Within ML-HSE06 + spin-orbit coupling, the In₀.₃₁₂₅Al₀.₆₈₇₅As₀.₆₈₇₅P₀.₃₁₂₅/In₀.₃₇₅Ga₀.₆₂₅P heterojunction, (001) orientation, at the in-plane lattice constant of InAs (remark: this method failed a lab check) is found to have a conduction band offset Ec(second layer) − Ec(first layer) of -0.3 eV.
Within ML-HSE06 + spin-orbit coupling, the InAs₀.₁₂₅P₀.₈₇₅/In₀.₁₈₇₅Ga₀.₈₁₂₅As₀.₈₇₅P₀.₁₂₅ heterojunction, (001) orientation, at the in-plane lattice constant of InP (remark: this method failed a lab check) is found to have a conduction band offset Ec(second layer) − Ec(first layer) of -0.1 eV.
the Zn₀.₄₃₇₅Cd₀.₅₆₂₅Se/Al₀.₉₃₇₅Ga₀.₀₆₂₅As₀.₇₅P₀.₂₅ heterojunction, (001) orientation, at the in-plane lattice constant of GaAs was studied in ML-HSE06 + spin-orbit coupling (remark: this method failed a lab check), where its conduction band offset Ec(second layer) − Ec(first layer) equals 0.5 eV.
the In₀.₄₃₇₅Al₀.₃₇₅Ga₀.₁₈₇₅P/In₀.₆₈₇₅Al₀.₃₁₂₅P heterojunction, (001) orientation, at the in-plane lattice constant of GaAs₀.₁₈₇₅P₀.₈₁₂₅ was studied in ML-HSE06 + spin-orbit coupling (remark: this method failed a lab check), where its conduction band offset Ec(second layer) − Ec(first layer) equals 0.0 eV.
the In₀.₆₈₇₅Al₀.₃₁₂₅P/In₀.₁₈₇₅Ga₀.₈₁₂₅As₀.₆₈₇₅Sb₀.₃₁₂₅ heterojunction, (001) orientation, at the in-plane lattice constant of In₀.₂₅Ga₀.₇₅As was studied in ML-HSE06 + spin-orbit coupling (remark: this method failed a lab check), where its conduction band offset Ec(second layer) − Ec(first layer) equals -0.4 eV.
the In₀.₃₁₂₅Al₀.₆₈₇₅As/In₀.₃₇₅Al₀.₅Ga₀.₁₂₅As heterojunction, (110) orientation, at the in-plane lattice constant of InP was studied in ML-HSE06 + spin-orbit coupling (remark: this method failed a lab check), where its conduction band offset Ec(second layer) − Ec(first layer) equals -0.2 eV.
the Al₀.₀₆₂₅Ga₀.₉₃₇₅As₀.₄₃₇₅Sb₀.₅₆₂₅/In₀.₇₅Al₀.₂₅P heterojunction, (001) orientation, at the in-plane lattice constant of AlAs₀.₃₇₅Sb₀.₆₂₅ was studied in ML-HSE06 + spin-orbit coupling (remark: this method failed a lab check), where its conduction band offset Ec(second layer) − Ec(first layer) equals 0.1 eV.
Within ML-HSE06 + spin-orbit coupling, In0.625Ga0.375As/InAs on InP(001) (remark: this method failed a lab check) is found to have a conduction band offset Ec(second layer) − Ec(first layer) of -0.1 eV.
Within ML-HSE06 + spin-orbit coupling, the AlP₀.₂₅Sb₀.₇₅/ZnS₀.₆₈₇₅Se₀.₃₁₂₅ heterojunction, (001) orientation, at the in-plane lattice constant of GaP (remark: this method failed a lab check) is found to have a conduction band offset Ec(second layer) − Ec(first layer) of 0.5 eV.
Hg0.4375Zn0.5625S/In0.3125Ga0.6875P on GaAs(001) was studied in ML-HSE06 + spin-orbit coupling (remark: this method failed a lab check), where its conduction band offset Ec(second layer) − Ec(first layer) equals 0.9 eV.
the Zn₀.₅₆₂₅Mg₀.₄₃₇₅Te/Al₀.₉₃₇₅Ga₀.₀₆₂₅Sb heterojunction, (001) orientation, at the in-plane lattice constant of In₀.₁₂₅Al₀.₈₇₅Sb was studied in ML-HSE06 + spin-orbit coupling (remark: this method failed a lab check), where its conduction band offset Ec(second layer) − Ec(first layer) equals -0.1 eV.
Within ML-HSE06 + spin-orbit coupling, Hg0.625Cd0.375Te/AlSb on CdTe(001) (remark: this method failed a lab check) is found to have a conduction band offset Ec(second layer) − Ec(first layer) of 1.0 eV.
Within ML-HSE06 + spin-orbit coupling, Hg0.125Mg0.875Te/Cd0.25Mg0.75Te on CdTe(001) (remark: this method failed a lab check) is found to have a conduction band offset Ec(second layer) − Ec(first layer) of 0.1 eV.
Within ML-HSE06 + spin-orbit coupling, Al0.125Ga0.875Sb/In0.4375Ga0.5625Sb on GaSb(001) (remark: this method failed a lab check) is found to have a conduction band offset Ec(second layer) − Ec(first layer) of -0.2 eV.
the In₀.₃₇₅Al₀.₆₂₅Sb/GaAs₀.₀₆₂₅Sb₀.₉₃₇₅ heterojunction, (001) orientation, at the in-plane lattice constant of In₀.₈₇₅Al₀.₁₂₅P was studied in ML-HSE06 + spin-orbit coupling (remark: this method failed a lab check), where its conduction band offset Ec(second layer) − Ec(first layer) equals 0.1 eV.
Within ML-HSE06 + spin-orbit coupling, the GaAs/In₀.₃₇₅Ga₀.₆₂₅As₀.₆₂₅P₀.₃₇₅ heterojunction, (110) orientation, at the in-plane lattice constant of GaAs (remark: this method failed a lab check) is found to have a conduction band offset Ec(second layer) − Ec(first layer) of -0.1 eV.
the AlAs/Si₀.₂₁₈₇₅Ge₀.₇₈₁₂₅ heterojunction, (001) orientation, at the in-plane lattice constant of GaAs was studied in ML-HSE06 + spin-orbit coupling (remark: this method failed a lab check), where its conduction band offset Ec(second layer) − Ec(first layer) equals 0.0 eV.
the InAs₀.₀₆₂₅P₀.₉₃₇₅/Hg₀.₆₂₅Mg₀.₃₇₅Se heterojunction, (001) orientation, at the in-plane lattice constant of InP was studied in ML-HSE06 + spin-orbit coupling (remark: this method failed a lab check), where its conduction band offset Ec(second layer) − Ec(first layer) equals -0.6 eV.
Within ML-HSE06 + spin-orbit coupling, In0.8125Ga0.1875As/In0.375Al0.625As0.6875Sb0.3125 on Ge(110) (remark: this method failed a lab check) is found to have a conduction band offset Ec(second layer) − Ec(first layer) of 0.5 eV.
Within ML-HSE06 + spin-orbit coupling, the In₀.₀₆₂₅Al₀.₉₃₇₅As₀.₃₁₂₅Sb₀.₆₈₇₅/GaAs₀.₄₃₇₅Sb₀.₅₆₂₅ heterojunction, (001) orientation, at the in-plane lattice constant of In₀.₈₇₅Ga₀.₁₂₅As (remark: this method failed a lab check) is found to have a conduction band offset Ec(second layer) − Ec(first layer) of -0.6 eV.
the Hg₀.₀₆₂₅Cd₀.₉₃₇₅S/AlP₀.₃₁₂₅Sb₀.₆₈₇₅ heterojunction, (001) orientation, at the in-plane lattice constant of ZnSe₀.₅₆₂₅Te₀.₄₃₇₅ was studied in ML-HSE06 + spin-orbit coupling (remark: this method failed a lab check), where its conduction band offset Ec(second layer) − Ec(first layer) equals 0.9 eV.
In0.4375Al0.0625Ga0.5As0.5P0.5/Hg0.125Zn0.875Se on GaAs(110) was studied in ML-HSE06 + spin-orbit coupling (remark: this method failed a lab check), where its conduction band offset Ec(second layer) − Ec(first layer) equals -0.2 eV.
Within ML-HSE06 + spin-orbit coupling, the ZnSe₀.₆₈₇₅Te₀.₃₁₂₅/In₀.₃₇₅Ga₀.₆₂₅P heterojunction, (001) orientation, at the in-plane lattice constant of GaAs (remark: this method failed a lab check) is found to have a conduction band offset Ec(second layer) − Ec(first layer) of 0.0 eV.
Within ML-HSE06 + spin-orbit coupling, the GaAs₀.₃₇₅Sb₀.₆₂₅/InAs₀.₈₁₂₅Sb₀.₁₈₇₅ heterojunction, (001) orientation, at the in-plane lattice constant of In₀.₆₂₅Ga₀.₃₇₅As (remark: this method failed a lab check) is found to have a conduction band offset Ec(second layer) − Ec(first layer) of -0.6 eV.
In0.875Al0.125As/Hg0.4375Zn0.25Mg0.3125Se on ZnS0.3125Te0.6875(110) was studied in ML-HSE06 + spin-orbit coupling (remark: this method failed a lab check), where its conduction band offset Ec(second layer) − Ec(first layer) equals -0.1 eV.
the In₀.₁₈₇₅Ga₀.₈₁₂₅Sb/In₀.₀₆₂₅Al₀.₂₅Ga₀.₆₈₇₅As₀.₁₈₇₅Sb₀.₈₁₂₅ heterojunction, (001) orientation, at the in-plane lattice constant of GaAs₀.₃₁₂₅Sb₀.₆₈₇₅ was studied in ML-HSE06 + spin-orbit coupling (remark: this method failed a lab check), where its conduction band offset Ec(second layer) − Ec(first layer) equals 0.1 eV.
Within ML-HSE06 + spin-orbit coupling, the Si₀.₅₉₃₇₅Ge₀.₄₀₆₂₅/Si₀.₄₆₈₇₅Ge₀.₅₃₁₂₅ heterojunction, (110) orientation, at the in-plane lattice constant of Ge (remark: this method failed a lab check) is found to have a conduction band offset Ec(second layer) − Ec(first layer) of 0.1 eV.
GaAs0.5Sb0.5/In0.0625Al0.9375As on GaSb(001) was studied in ML-HSE06 + spin-orbit coupling (remark: this method failed a lab check), where its conduction band offset Ec(second layer) − Ec(first layer) equals 0.4 eV.
Within ML-HSE06 + spin-orbit coupling, the In₀.₁₂₅Ga₀.₈₇₅Sb/AlAs₀.₁₈₇₅Sb₀.₈₁₂₅ heterojunction, (001) orientation, at the in-plane lattice constant of InAs (remark: this method failed a lab check) is found to have a conduction band offset Ec(second layer) − Ec(first layer) of 0.4 eV.
the In₀.₅Ga₀.₅Sb/In₀.₆₈₇₅Al₀.₁₂₅Ga₀.₁₈₇₅As heterojunction, (001) orientation, at the in-plane lattice constant of AlAs₀.₃₁₂₅Sb₀.₆₈₇₅ was studied in ML-HSE06 + spin-orbit coupling (remark: this method failed a lab check), where its conduction band offset Ec(second layer) − Ec(first layer) equals -0.6 eV.
the Cd₀.₇₅Mg₀.₂₅Te/Hg₀.₂₅Zn₀.₀₆₂₅Cd₀.₆₈₇₅Te heterojunction, (001) orientation, at the in-plane lattice constant of CdTe was studied in ML-HSE06 + spin-orbit coupling (remark: this method failed a lab check), where its conduction band offset Ec(second layer) − Ec(first layer) equals -0.5 eV.
the AlSb/GaP heterojunction, (110) orientation, at the in-plane lattice constant of GaP was studied in ML-HSE06 + spin-orbit coupling (remark: this method failed a lab check), where its conduction band offset Ec(second layer) − Ec(first layer) equals 0.9 eV.